Machine-learning estimates, not calculations

* Cu15Si4(110) [I-43d] deposited on NbGe2(10-10) [P6222]: surrogate r2SCAN+rVV10 work per unit area to separate the interface into two free surfaces 3.05 J m⁻²
* Mo3Ga(100) [Pm-3n] deposited on TaSi2(10-10) [P6422]: surrogate r2SCAN+rVV10 work per unit area to separate the interface into two free surfaces 5.08 J m⁻²
* RuAl2(001) [Fddd] deposited on BN(0001) [P63/mmc]: surrogate r2SCAN+rVV10 work per unit area to separate the interface into two free surfaces 0.41 J m⁻²
* MgAg(110) [Pm-3m] deposited on HgCdTe2(112) [P-4m2] [zincblende (110)]: surrogate r2SCAN+rVV10 (remark: this method failed a lab check: work of separation) work per unit area to separate the interface into two free surfaces 1.08 J m⁻²
* BaPdS2(110) [Cmcm] deposited on CoF2(101) [P42/mnm]: surrogate r2SCAN+rVV10 work per unit area to separate the interface into two free surfaces 0.62 J m⁻²
* Au(001) on Ti-ended Ti3AlC2(0001) (312 MAX structure): surrogate r2SCAN+rVV10 (remark: this method has passed no lab check, and failed one on pairs that react) reversible work per unit area to separate the interface into two free surfaces 4.34 J m⁻²
* P-6m2 WN(10-10) on P63/mmc MgMoN2(0001): surrogate r2SCAN+rVV10 (remark: this method failed a lab check: work of separation) work per unit area to separate the interface into two free surfaces 2.29 J m⁻²
* Fe4N(100) [Pm-3m] deposited on TiO2(112) [I41/amd]: surrogate r2SCAN+rVV10 (remark: this method failed a lab check: work of separation) work per unit area to separate the interface into two free surfaces 1.99 J m⁻²
* Si2N2O(100) [Cmc21] deposited on YAlO3(001) [Pnma]: surrogate r2SCAN+rVV10 work per unit area to separate the interface into two free surfaces 3.65 J m⁻²
* YAlO3(100) [Pnma] deposited on Ca2Si(011) [Pnma]: surrogate r2SCAN+rVV10 work per unit area to separate the interface into two free surfaces 1.38 J m⁻²
* In(101) [I4/mmm] deposited on Ni(110) [Fm-3m]: surrogate r2SCAN+rVV10 work per unit area to separate the interface into two free surfaces 3.08 J m⁻²
* P42/mnm Ti2N(111) on P21/m TiS3(10-1): surrogate r2SCAN+rVV10 (remark: this method failed a lab check: work of separation) work per unit area to separate the interface into two free surfaces 4.15 J m⁻²
* Cu3Al(001) [Pmmn] deposited on NiS(10-11) [R3m]: surrogate r2SCAN+rVV10 work per unit area to separate the interface into two free surfaces 2.02 J m⁻²
* HfSi(210) [Pnma] deposited on ThN(100) [Fm-3m]: surrogate r2SCAN+rVV10 work per unit area to separate the interface into two free surfaces 2.09 J m⁻²
* ZrAl3(001) [I4/mmm] deposited on MnPt(101) [P4/mmm]: surrogate r2SCAN+rVV10 work per unit area to separate the interface into two free surfaces 3.44 J m⁻²
* Al3Sc(111)/NiSi2(111) (fluorite type) interface: surrogate r2SCAN+rVV10 (remark: this method has passed no lab check, and failed one on pairs that react) reversible work per unit area to separate the interface into two free surfaces 2.16 J m⁻²
* YNi2(110) [Fd-3m] deposited on ZrB12(110) [Fm-3m]: surrogate r2SCAN+rVV10 work per unit area to separate the interface into two free surfaces 4.55 J m⁻²
* NbGa3(001) [I4/mmm] deposited on RbTbSe2(10-14) [R-3m]: surrogate r2SCAN+rVV10 (remark: this method failed a lab check: work of separation) work per unit area to separate the interface into two free surfaces 0.78 J m⁻²
* P-31m CaSb2O6(10-12) on P4/nmm BiOF(001): surrogate r2SCAN+rVV10 work per unit area to separate the interface into two free surfaces 0.77 J m⁻²
* Mo(110) [Im-3m] deposited on LuIr2(100) [Fd-3m]: surrogate r2SCAN+rVV10 work per unit area to separate the interface into two free surfaces 4.72 J m⁻²
* V3Ge(111) [Pm-3n] deposited on CsCuO(110) [Cmcm]: surrogate r2SCAN+rVV10 (remark: this method failed a lab check: work of separation) work per unit area to separate the interface into two free surfaces 0.62 J m⁻²
* Fd-3m LaNi2(111) on Pm-3m YZn(100): surrogate r2SCAN+rVV10 work per unit area to separate the interface into two free surfaces 2.55 J m⁻²
* P4/nmm BaHI(001) on Fm-3m MgO(100): surrogate r2SCAN+rVV10 work per unit area to separate the interface into two free surfaces 0.23 J m⁻²
* P6/mmm MgB2(10-11) on P63/mmc Er(0001): surrogate r2SCAN+rVV10 work per unit area to separate the interface into two free surfaces 3 J m⁻²